README: all listed values are machine-learned estimates of what the stated method would give and should not be cited as calculations or measurements. Some random noise has been added.

For NiAl(110)/TiO2-terminated SrTiO3(001) with a sheet density of 6.6e14 Zr atoms per cm² between film and substrate (remark: this method failed a lab check: a work of adhesion's change between two substrates), the ML-estimated r²SCAN+rVV10 work of separation is about 3.3 J m-2.
For the work of separation after relaxation for the In(101)/ZnO(11-20) boundary decorated with 7.8e14 C atoms per square centimetre (remark: this method failed a lab check: a work of adhesion's change between two substrates), the ML-estimated r²SCAN+rVV10 value is 0.5 J m-2.
The relaxed film-substrate work of separation obtained with ML-estimated r²SCAN+rVV10 for Sb(0001) on TaN-terminated ε-TaN-structured TaN(11-21) with Al at a dose of 2.9e14 cm^-2 trapped beneath the film (remark: this method has passed no lab check, and failed one on pairs that react) is 1.3 J m-2.
For an overlayer of CuPd(110) on IrO2(100) with S at 1/2 monolayer coverage at the buried interface (remark: this method has passed no lab check, and failed one on pairs that react), the film-substrate work of separation (including relaxation, with the impurity remaining on the surface where it is more stable) at the ML-estimated r²SCAN+rVV10 level of theory is 1.5 J m-2.
Based on ML-estimated r²SCAN+rVV10, the work of separation for baddeleyite-structured ZrO2(111) covered first with S impurities at 2.0e14 cm⁻² and then with RuAl(110) (remark: this method failed a lab check: a work of adhesion's change between two substrates) is estimated at about 1.1 J m-2.
According to ML-estimated DFT (r2SCAN), the relaxed adhesion energy (work per area to split the interface, minimized over which surface keeps the impurity) for CuPd(110)/WO2(100) with 5.4 F atoms per square nanometre between film and substrate (remark: not checked against measurements) equals 0.0 J m-2.
With exchange and correlation described by ML-estimated DFT (r2SCAN), the interfacial work of separation (both surfaces relaxed, impurity retained by the one that binds it more strongly) for a layer of In(101) on a substrate of MoSi-terminated Mo3Si(001) with B at an areal density of 12.6 nm^-2 sandwiched between them (remark: not checked against measurements) is 1.16 J m-2.
Based on ML-estimated DFT (r2SCAN), the relaxed separation work for TiSi(210) covered first with H at 1.78 monolayer coverage and then with Sb(0001) (remark: not checked against measurements) is estimated at 0.30 J m-2.
The predicted interfacial work of separation for the Au(001)-on-Hf-terminated SrHfO3(101) interface carrying Mg at a dose of 4.5e14 cm^-2 (remark: not checked against measurements), using ML-estimated DFT (r2SCAN), is 1.6 J m-2.
Checked the ML-estimated r²SCAN+rVV10 relaxed interfacial work of separation for the interface between Cu(111) and La2SiO5(100) containing 8.6e14 N atoms per square centimetre (remark: this method failed a lab check: a work of adhesion's change between two substrates) and got about 0.6 J m-2.
At the ML-estimated r²SCAN+rVV10 level, the interfacial work of separation (both surfaces relaxed, impurity retained by the one that binds it more strongly) for the interface between Ni(111) and AlN(10-10) containing 4.1e14 O atoms per square centimetre (remark: this method failed its lab check) is 1.91 J m-2.
